* LiMg2AlTe4 (No. 121), neutral V(Al), Al-rich: ML-r2SCAN+rVV10 formation enthalpy 4.25 eV
* Fe0.67B0.22P0.11 glass: ML-r²SCAN (remark: a learned potential made the glass) ΔEf -0.07 eV per atom
* two-layer SbPS4: ML-r2SCAN+rVV10 (remark: this method failed a lab check) work of separation 0.243 J/m^2
* chalcopyrite BeSnP2, P(Sn): ML-HSE (remark: further charges may be stable) (1+/0) charge transition level above the VBM 1.24 eV
* Nb3Te (110) on top of BiGaO3 (001): ML-r2SCAN+rVV10 (remark: this method failed a lab check) work of separation 2.89 J/m^2
* Sn3SbSe6 (No. 11): ML-r2SCAN+rVV10 bulk modulus B 30.4 GPa
* Ba14TlP7RhAu7 (No. 63): ML-GGA-PBEsol bulk modulus B 40.7 GPa
* TlIn3(LaO3)4 (No. 167): ML-r2SCAN+rVV10 shear modulus G 55 GPa
* AlInP2 (100) [zincblende (110)] on top of aluminum nitride (11-20): ML-r2SCAN+rVV10 with HSE06 band edges valence band offset Ev(film) − Ev(substrate) 1.92 eV
* V3Zr in contact with amorphous alumina: ML-r²SCAN (remark: a learned potential made the glass) work of separation W_sep without relaxation 3.44 J/m^2
* I4/mmm ZrAl3(001) on P4/nmm SrTiN2(001): ML-r2SCAN+rVV10 (remark: this method failed a lab check) work of separation 1.41 J/m^2
* Rb2Yb2SbP (No. 99), V(Yb): ML-r2SCAN+rVV10 with HSE06 band edges (remark: further charges may be stable) (0/1−) charge transition level above the VBM 0.74 eV